non-crystalline Ge–Si–Te (19 at.% Ge, 34 at.% Si and 47 at.% Te) / an ML model of a learned potential / density 4.44 g/cm³
(010)-oriented K2Zn3O4 surface (C2/c) / ML-DFT-r2SCAN / surface energy 0.71 J/m²
(0001)-oriented RbMo3Te3 surface (P63/m) / ML-r2SCAN+rVV10 / work function 2.99 eV
non-crystalline Si-Ti-Sr-O-N (cation ratio Si:Ti:Sr = 66:19:15, N/(N+O) = 0.4) / ML-r2SCAN+rVV10 (remark: a learned potential made the glass) / density 3.24 g/cm³